Neural-network predictions for known or invented materials:

Calculations on ZrAl4C4 (P-3m1) with ML-r²SCAN, quasi-harmonic to first order yield a mean linear thermal expansion coefficient at 300 K from r2SCAN of 5.9 ppm/K. Calculations on orthorhombic RuIr3O8 (Immm) with ML-DFT-r2SCAN yield an average linear thermal expansion coefficient at 300 K of 3.5 ppm/K. With ML-r²SCAN+rVV10, quasi-harmonic to first order, we obtain for tetragonal Ta2Co2GaSb (I-42d) a mean linear thermal expansion coefficient at 300 K from r2SCAN of 6.3 ppm/K. Calculations on triclinic Y6Si3Ge2B4O25 (P1) with ML-DFT-r2SCAN yield an average linear thermal expansion coefficient at 300 K of 5.2 ppm/K. With ML-DFT-r2SCAN, we obtain for orthorhombic TiP2 (Pnma) an average linear thermal expansion coefficient at 300 K of 9.9 ppm/K. Calculations on trigonal Zr3VBeB7 (P3m1) with ML-DFT-r2SCAN yield an average linear thermal expansion coefficient at 300 K of 5.5 ppm/K. Calculations on tetragonal Zn2GeSiP4 (I-4) with ML-r²SCAN, quasi-harmonic to first order yield a mean linear thermal expansion coefficient at 300 K from r2SCAN of 5.7 ppm/K. Calculations on CsCl-type ZrIr with ML-r²SCAN, quasi-harmonic to first order yield a mean linear thermal expansion coefficient at 300 K from r2SCAN of 9.8 ppm/K. With ML-DFT-r2SCAN, we obtain for hexagonal Li3Y3Nb4Si6 (P63/mcm) an average linear thermal expansion coefficient at 300 K of 8.8 ppm/K. With ML-r²SCAN, quasi-harmonic to first order, we obtain for tetragonal Cs5Ca4(AsO4)4F (I-4) a mean linear thermal expansion coefficient at 300 K from r2SCAN of 15.1 ppm/K. Calculations on Ca2Hf2TiO8 (P21/c) with ML-DFT-r2SCAN yield an average linear thermal expansion coefficient at 300 K of 8.1 ppm/K. Calculations on hexagonal PdGe2 (P63/mmc) with ML-DFT-r2SCAN yield an average linear thermal expansion coefficient at 300 K of 15.4 ppm/K. Calculations on monoclinic La2Sc5Si4Mo2C3 (P21/c) with ML-r²SCAN, quasi-harmonic to first order yield a mean linear thermal expansion coefficient at 300 K from r2SCAN of 7.7 ppm/K. Calculations on tetragonal Nb3Tc2 (P4/mmm) with ML-DFT-r2SCAN yield an average linear thermal expansion coefficient at 300 K of 5.7 ppm/K. Calculations on hexagonal Ni3Bi (P63/mmc) with ML-r²SCAN, quasi-harmonic to first order yield a mean linear thermal expansion coefficient at 300 K from r2SCAN of 15.6 ppm/K. With ML-DFT-r2SCAN, we obtain for tetragonal Mo3Bi (P4/nmm) an average linear thermal expansion coefficient at 300 K of 10.6 ppm/K. With ML-DFT-r2SCAN, we obtain for triclinic CsTl3SiSe4 (P-1) an average linear thermal expansion coefficient at 300 K of 27.2 ppm/K. With ML-r²SCAN, quasi-harmonic to first order, we obtain for trigonal SrTh4As2C5 (P3m1) a mean linear thermal expansion coefficient at 300 K from r2SCAN of 7.0 ppm/K. With ML-r²SCAN, quasi-harmonic to first order, we obtain for cubic Y2Ni5Pd6Pt5 (F-43m) a mean linear thermal expansion coefficient at 300 K from r2SCAN of 11.5 ppm/K. With ML-DFT-r2SCAN, we obtain for triclinic Bi5As11O23 (P1) an average linear thermal expansion coefficient at 300 K of 10.9 ppm/K. Calculations on triclinic Na7Al3O8 (P-1) with ML-r²SCAN, quasi-harmonic to first order yield a mean linear thermal expansion coefficient at 300 K from r2SCAN of 16.7 ppm/K. Calculations on ZnSiAs2 (I-42d) with ML-r²SCAN+rVV10 yield an average linear thermal expansion coefficient at 300 K of 6.2 ppm/K. Calculations on orthorhombic RaGa2O4 (Pnma) with ML-r²SCAN, quasi-harmonic to first order yield a mean linear thermal expansion coefficient at 300 K from r2SCAN of 10.7 ppm/K. With ML-DFT-r2SCAN, we obtain for Mn2C (Pbcn) an average linear thermal expansion coefficient at 300 K of 10.0 ppm/K.